Predictions of a model fitted to DFT for possibly hypothetical materials:

When Co(0001) on top of CaZrO₃(001) is calculated with ML-r2SCAN+rVV10 with HSE06 band edges, the electron barrier height is 1.76 eV.